Machine-learning estimates, not calculations

formula & theory & remark & work of separation W_sep [J m⁻²] \\
\hline
Bi2Ru2O7 (100)/Ba2ZrS4 (001) & ML-r2SCAN+rVV10 & this method failed a lab check: work of separation & 1.2 \\
Pm-3m ScAl3(110) on F-43m Li2AgSb(110) & ML-r2SCAN+rVV10 & this method failed a lab check: work of separation & 1.48 \\
C2/m Ga2O3(100) on P4/nmm AcOCl(001) & ML-r2SCAN+rVV10 & - & 0.55 \\
Sr-terminated cubic perovskite-structured SrMoO3 (001) covered by W (110) & ML-r2SCAN+rVV10 & this method has passed no lab check, and failed one on pairs that react & 1.43 \\
NbIr3 (100)/SrSb2O6 (10-12) & ML-r2SCAN+rVV10 & this method failed a lab check: work of separation & 2.95 \\
TiC (100)/Na2O (110) & ML-r2SCAN+rVV10 & this method failed a lab check: work of separation & 0.9 \\
CuSe2 (010)/InGaO3 (0001) & ML-r2SCAN+rVV10 & this method failed a lab check: work of separation & 0.32 \\
Na (100)/CaO (100) & ML-r2SCAN+rVV10 & this method failed a lab check: work of separation & 0.28 \\
TaSi2 (10-10)/Pd (110) & ML-r2SCAN+rVV10 & - & 5.1 \\
Ag (111)/Mo3Ge (100) & ML-r2SCAN+rVV10 & - & 2.47 \\
PdSb2 (110)/RhSi (110) & ML-r2SCAN+rVV10 & - & 2.02 \\
I4/mmm Mn3Ga(001) on Fm-3m Au(111) & ML-r2SCAN+rVV10 & - & 3.27 \\
Nb3B4 (001)/SrO (100) & ML-r2SCAN+rVV10 & this method failed a lab check: work of separation & 0.92 \\
Cmcm YGe(001) on R-3m CaGa2As2(10-14) & ML-r2SCAN+rVV10 & this method failed a lab check: work of separation & 1.18 \\
C2/c CaAl4O7(100) on Pnma GdAlO3(110) & ML-r2SCAN+rVV10 & - & 2.61 \\
Ti2GaC (0001)/SnTe (111) & ML-r2SCAN+rVV10 & this method failed a lab check: work of separation & 2.98 \\